Machine-learning estimates, not calculations

Q: What does estimated r2SCAN+rVV10 give for P4/nmm ZrS(001) on Cmcm CaTi2O4(001)?
A: The work per unit area to separate the interface into two free surfaces is 1.03 J m⁻².

Task: estimate the estimated r2SCAN+rVV10 result for Ru(10-10) (P63/mmc) on Al(110) (Fm-3m).
Answer: work per unit area to separate the interface into two free surfaces 4.26 J m⁻²

Task: estimate the estimated r2SCAN+rVV10 result for P63/mmc Cr2AlC(10-10) on Fm-3m InTe(100).
Answer: work per unit area to separate the interface into two free surfaces 1.15 J m⁻²

Task: estimate the estimated r2SCAN+rVV10 result for Al2O3(100) (C2/m) on CaCl2(100) (Pnnm).
Answer: work per unit area to separate the interface into two free surfaces 0.19 J m⁻²

Task: estimate the estimated r2SCAN+rVV10 result for CoGa3(100) (P42/mnm) on TlInTe2(211) (I4/mcm) (remark: this method failed a lab check: work of separation).
Answer: work per unit area to separate the interface into two free surfaces 0.92 J m⁻²

Task: estimate the estimated r2SCAN+rVV10 result for Sr3P2O8(01-12) (R-3m) on Gd3NbO7(100) (Cmcm).
Answer: work per unit area to separate the interface into two free surfaces 1.91 J m⁻²

Q: What does estimated r2SCAN+rVV10 give for Fm-3m ZrC(100) on Fm-3m ThO2(110) (remark: this method failed a lab check: work of separation)?
A: The work per unit area to separate the interface into two free surfaces is 0.99 J m⁻².

Task: estimate the estimated r2SCAN+rVV10 result for Mg2Ge(111) (Fm-3m) on YI3(0001) (R-3).
Answer: work per unit area to separate the interface into two free surfaces 0.32 J m⁻²

Task: estimate the estimated r2SCAN+rVV10 result for NbAs2(10-1) (C2/m) on Y2SiO5(20-1) (C2/c) (remark: this method failed a lab check: work of separation).
Answer: work per unit area to separate the interface into two free surfaces 0.88 J m⁻²

Task: estimate the estimated r2SCAN+rVV10 result for Mg2SiO4(100) (Pnma) on AgCu2PS4(110) (Pmn21).
Answer: work per unit area to separate the interface into two free surfaces 0.52 J m⁻²

Task: estimate the estimated r2SCAN+rVV10 result for MgB2(0001) (P6/mmm) on Ta2O5(100) (C2/c) (remark: this method failed a lab check: work of separation).
Answer: work per unit area to separate the interface into two free surfaces 1.12 J m⁻²

Q: What does estimated r2SCAN+rVV10 give for ZrSi2(001) (Cmcm) on Ni2Ge(100) (Pnma)?
A: The work per unit area to separate the interface into two free surfaces is 3.22 J m⁻².

Task: estimate the estimated r2SCAN+rVV10 result for NdCd(100) (Pm-3m) on Ge(100) (Fd-3m) (remark: this method failed a lab check: work of separation).
Answer: work per unit area to separate the interface into two free surfaces 3.24 J m⁻²

Task: estimate the estimated r2SCAN+rVV10 result for GaF3(0001) (R-3c) on MoTe2(0001) (P63/mmc).
Answer: work per unit area to separate the interface into two free surfaces 0.19 J m⁻²

Q: What does estimated r2SCAN+rVV10 give for In(001) (I4/mmm) on HfIr3(100) (Pm-3m)?
A: The work per unit area to separate the interface into two free surfaces is 3.6 J m⁻².

Q: What does estimated r2SCAN+rVV10 give for Ca(111) on AlF3(01−12) (rhombohedral trifluoride structure) (remark: this method failed a lab check: a work of adhesion's change between two substrates)?
A: The reversible work per unit area to separate the interface into two free surfaces is 1.08 J m⁻².

Q: What does estimated r2SCAN+rVV10 give for Fm-3m HfN(100) on Cmc21 WP2(021)?
A: The work per unit area to separate the interface into two free surfaces is 2.53 J m⁻².

Task: estimate the estimated r2SCAN+rVV10 result for HoTl(110) (Pm-3m) on Nb5N6(0001) (P63/mcm).
Answer: work per unit area to separate the interface into two free surfaces 2.53 J m⁻²

Q: What does estimated r2SCAN+rVV10 give for NbGa3(001) (I4/mmm) on YIr2(100) (Fd-3m)?
A: The work per unit area to separate the interface into two free surfaces is 4.05 J m⁻².

Task: estimate the estimated r2SCAN+rVV10 result for AuSn(10-11) (P63/mmc) on Cu3Al(100) (Pmmn).
Answer: work per unit area to separate the interface into two free surfaces 2.07 J m⁻²

Task: estimate the estimated r2SCAN+rVV10 result for Pt2Si(112) (I4/mmm) on CuTe(001) (Pmmn).
Answer: work per unit area to separate the interface into two free surfaces 0.94 J m⁻²

Task: estimate the estimated r2SCAN+rVV10 result for SrSn2As2(0001) (R-3m) on InAs(111)A (F-43m) (remark: this method failed a lab check: work of separation).
Answer: work per unit area to separate the interface into two free surfaces 0.74 J m⁻²

Task: estimate the estimated r2SCAN+rVV10 result for F-43m BN(110) on Pnma Sb2S3(100).
Answer: work per unit area to separate the interface into two free surfaces 0.45 J m⁻²

Task: estimate the estimated r2SCAN+rVV10 result for Pm-3n Nb3Au(100) on Pm-3m TmIn3(100).
Answer: work per unit area to separate the interface into two free surfaces 2.95 J m⁻²